Neural-network predictions for materials that may not exist (not simulated directly).

Calculations on amorphous Te86Ti14 oxide with ML-r2SCAN meta-GGA (remark: a learned potential made the glass) yield a static dielectric constant ε_0 of 24.3.

With ML-r2SCAN meta-GGA, we obtain for Hf27.6Al4.8Sc2.1O65.5 glass (remark: a learned potential made the glass) a static dielectric constant ε_0 of 17.9.

With ML-r2SCAN meta-GGA, we obtain for Hf21.4Mg11.1Al10.3O33.2N24 glass (remark: a learned potential made the glass) a static dielectric constant ε_0 of 17.2.

With ML-r2SCAN meta-GGA, we obtain for amorphous Sn72Si11As11Zn6 oxide (remark: a learned potential made the glass) a static dielectric constant ε_0 of 12.9.

Calculations on Ta12.8Hf10Ti5Si3.4O68.8 glass with ML-r2SCAN meta-GGA (remark: a learned potential made the glass) yield a static dielectric constant ε_0 of 16.7.

Calculations on amorphous Y0.9B0.1O0.47N0.68 with ML-r2SCAN meta-GGA (remark: a learned potential made the glass) yield a static dielectric constant ε_0 of 20.5.

With ML-r2SCAN meta-GGA, we obtain for amorphous W53Se35Si12 oxide (remark: a learned potential made the glass) a static dielectric constant ε_0 of 10.3.

With ML-r2SCAN meta-GGA, we obtain for amorphous P68Sn24Ga8 oxide (remark: a learned potential made the glass) a static dielectric constant ε_0 of 6.70.

With ML-r2SCAN meta-GGA, we obtain for amorphous As33Ge34Te14Se19 (remark: a learned potential made the glass) a static dielectric constant ε_0 of 19.3.

With ML-r2SCAN meta-GGA, we obtain for arsenic-antimony-selenium glass (56 at.% As, 12 at.% Sb and 32 at.% Se) (remark: a learned potential made the glass) a static dielectric constant ε_0 of 16.9.

With ML-r2SCAN meta-GGA, we obtain for Ta14.6Ti8.6Nb6.6O70.2 glass (remark: a learned potential made the glass) a static dielectric constant ε_0 of 22.6.

With ML-r2SCAN meta-GGA, we obtain for Sn31.4Ta1.7O66.9 glass (remark: a learned potential made the glass) a static dielectric constant ε_0 of 15.0.

Calculations on Hf26.7Al7.2Zr3.8O43.6N18.7 glass with ML-r2SCAN meta-GGA (remark: a learned potential made the glass) yield a static dielectric constant ε_0 of 21.0.

With ML-r2SCAN meta-GGA, we obtain for Al29.9Si7.4Ca1.6O61.2 glass (remark: a learned potential made the glass) a static dielectric constant ε_0 of 7.8.

With ML-r2SCAN meta-GGA, we obtain for zinc-hydrogen glass (95 at.% Zn and 5 at.% H, mass density 2.258 g cm⁻³) (remark: a learned potential made the glass) a static dielectric constant ε_0 of 17.8.

Calculations on Hf20.7Al18.3O45.1N15.9 glass with ML-r2SCAN meta-GGA (remark: a learned potential made the glass) yield a static dielectric constant ε_0 of 16.2.

Calculations on amorphous Hf51Zr38Y11 oxide with ML-r2SCAN meta-GGA (remark: a learned potential made the glass) yield a static dielectric constant ε_0 of 21.1.

With ML-r2SCAN meta-GGA, we obtain for B16.6Si17Zr2.5O63.9 glass (remark: a learned potential made the glass) a static dielectric constant ε_0 of 4.17.

With ML-r2SCAN meta-GGA, we obtain for Zr21.8Y8Hf4.9O65.3 glass (remark: a learned potential made the glass) a static dielectric constant ε_0 of 22.4.

Calculations on Hf18.7Si11Ge3.7O66.7 glass with ML-r2SCAN meta-GGA (remark: a learned potential made the glass) yield a static dielectric constant ε_0 of 10.9.

With ML-r2SCAN meta-GGA, we obtain for Hf20.5Te7.1Ti4Sc2O66.3 glass (remark: a learned potential made the glass) a static dielectric constant ε_0 of 18.9.

Calculations on Zn22.2Ge7.1In6.7Si5.9O58.2 glass with ML-r2SCAN meta-GGA (remark: a learned potential made the glass) yield a static dielectric constant ε_0 of 11.1.

Calculations on Si21.7Hf8.4Mg4.9O65 glass with ML-r2SCAN meta-GGA (remark: a learned potential made the glass) yield a static dielectric constant ε_0 of 7.12.

With ML-r2SCAN meta-GGA, we obtain for Te18.2Si10Ga6.2O65.6 glass (remark: a learned potential made the glass) a static dielectric constant ε_0 of 11.8.

Calculations on scandium-germanium-antimony glass (30 at.% Sc, 31 at.% Ge and 39 at.% Sb) with ML-r2SCAN meta-GGA (remark: a learned potential made the glass) yield a static dielectric constant ε_0 of 24.1.

Calculations on amorphous Ge49Se33Sb18 with ML-r2SCAN meta-GGA (remark: a learned potential made the glass) yield a static dielectric constant ε_0 of 25.9.

Calculations on Zr24.8Sr9Nb2.2O64 glass with ML-r2SCAN meta-GGA (remark: a learned potential made the glass) yield a static dielectric constant ε_0 of 20.1.

With ML-r2SCAN meta-GGA, we obtain for amorphous In2O3-TiO2-La2O3 (36.1 mol% TiO2 and 12.3 mol% La2O3, balance In2O3) (remark: a learned potential made the glass) a static dielectric constant ε_0 of 19.9.

With ML-r2SCAN meta-GGA, we obtain for amorphous Hf81Al16La3 oxide (remark: a learned potential made the glass) a static dielectric constant ε_0 of 17.9.

Calculations on Al16.3Si9.7Nb8.7O65.4 glass with ML-r2SCAN meta-GGA (remark: a learned potential made the glass) yield a static dielectric constant ε_0 of 8.7.

Calculations on Si19.2La9Al8O63.8 glass with ML-r2SCAN meta-GGA (remark: a learned potential made the glass) yield a static dielectric constant ε_0 of 9.4.

With ML-r2SCAN meta-GGA, we obtain for Al15.6Hf12.2B6.7Ge2.6O63 glass (remark: a learned potential made the glass) a static dielectric constant ε_0 of 10.9.